Provenance: each value below was estimated by a machine-learned model emulating the named method, and none was calculated or measured. Some random noise has been added.

For reference, the estimated HSE06 neutral-pair binding energy (positive when the pair is more stable than its separate neutral parts) for a pair of adjacent defects in germanium comprising one Zn atom in place of a host Ge atom and one C atom in an interstitial position is 1.41 eV.
Within the estimated HSE06 approximation, the binding energy (energy released when two neutral defects form a neutral pair) for the Co-on-Ge substitution in the first coordination shell of P substituting for Si in SiGe, ordered as zinc blende (the real alloy is random) takes the value 1.68 eV.
The estimated HSE06 functional places the incremental binding energy (separate cluster and interstitial minus the combined complex, all neutral) for the complex formed when Mo at an interstitial site joins the B4V cluster in germanium at about 4.3 eV.
For the defect in Si (Fd-3m) made by adding an interstitial Hf atom to a vacancy with one Se on neighbouring lattice sites, the estimated HSE06 sequential binding energy (energy with which the preformed neutral cluster holds one further neutral interstitial) is 3.2 eV.
The estimated HSE06 number for the pairwise binding energy of the 1NN complex of the Mn_Si substitutional defect with the Pt_i defect in Si (remark: all defects neutral) is 3.6 eV.
Question: For substitutional Zr paired with an extra Cl atom between lattice sites at nearest-neighbour distance in germanium, what is the binding energy (energy released when two neutral defects form a neutral pair) in estimated HSE06? Answer: 2.18 eV.
For an interstitial Pd atom in the first coordination shell of an interstitial vanadium atom in silicon (remark: all defects neutral), the defect-defect binding energy expected from estimated HSE06 is 1.3 eV.
The predicted defect binding energy (pair and separate parts all uncharged, positive means bound) for C on a host lattice site adjacent to Ru occupying one Ge site in Ge (Fd-3m), using estimated HSE06, is about 0.6 eV.
Modelling the 1NN complex of Ni at an interstitial site with vanadium at an interstitial site in Ge (Fd-3m) (remark: all defects neutral) with estimated HSE06, one finds that the pair binding energy is 1.22 eV.
Modelling a single Mg atom replacing Si and Sn substituting for Si on neighbouring sites in SiGe, ordered as zinc blende (the real alloy is random) with estimated HSE06, one finds that the association energy (energy released on pairing, with all species neutral) is 0.4 eV.
For SiGe, ordered as zinc blende (the real alloy is random) with substitutional Ga on the Si site sitting right next to Se on the Ge sublattice, the estimated HSE06 pairing energy (isolated neutral defects minus neutral pair, positive if bound) is about 1.9 eV.
When W occupying one Si site next to Pd at an interstitial site in silicon is treated with estimated HSE06, the pair dissociation energy (energy needed to split the neutral pair into isolated neutral defects) is 2.5 eV.
For the attachment energy (one extra neutral interstitial joining a neutral cluster, positive if bound) for Ge containing the Zr interstitial attached to the vacancy-centred BV cluster, the estimated HSE06 value is about 4.1 eV.
In this work, the incremental interstitial binding energy for an interstitial N atom added to a vacancy with three C on neighbouring lattice sites in silicon (remark: all defects neutral) at the estimated HSE06 level is 2.07 eV.
